# Output of a DFT surrogate for known or invented materials

Calculations on SrY$_2$Te$_4$ in Cmcm with ML-HSE06 with spin-orbit coupling yield an estimated energy band gap of 0.91 eV.
With ML-r2SCAN+rVV10 with HSE06 band edges, we obtain for Sn(100) on a Ta$_2$O$_5$(100) substrate a Schottky barrier to the conduction band of 0.47 eV.
Calculations on the (100) surface of Cu2FeGeSeS3 in Pmn21 with ML-r2SCAN yield an ionization potential (IP) of 5.45 eV.
With ML-r2SCAN, we obtain for Rb2ZnF4 in I4/mmm a hole effective mass of 2.52 m_e.
With ML-r2SCAN with hybrid band edges, we obtain for the amorphous Mg$_{0.7}$Ga$_{0.3}$O$_{1.15}$/4H-SiC heterojunction (remark: a learned potential made the glass; this method failed a lab check) a conduction band discontinuity (barrier for electrons) of -0.47 eV.
With ML-r2SCAN, we obtain for a (110)-oriented Mn$_2$Co$_4$Sn$_2$C surface in I4/mmm a r²SCAN adsorption energy of CO of -1.96 eV.
Calculations on a (110)-oriented MgCdNi$_8$O$_{10}$ surface in P$\bar{4}$3n (from the bulk band edges) with ML-HSE06 yield an ionization potential (IP) of 5.73 eV.
With ML-r2SCAN+U, with HSE06's ε∞, we obtain for AsTiBiO$_6$ in P4$_2$nm an ε(0) of 47.6.
With ML-r2SCAN+rVV10, we obtain for V(110) on a CaTiO$_3$(100) substrate (remark: this method failed a lab check) an interfacial cleavage energy of 2.62 J/m^2.
With ML-r2SCAN and r2SCAN+rVV10, we obtain for Mg$_5$TeSe$_4$ in Pmn2$_1$ an ε(0) of 6.8.
Calculations on C$_{12}$H$_{13}$N$_3$O in P$\bar{1}$ with ML-r2SCAN+rVV10 yield a formation energy of -0.08 eV per atom.
With ML-r2SCAN, we obtain for YGaSc$_2$ in P4/mmm an estimated energy band gap of 0.00 eV.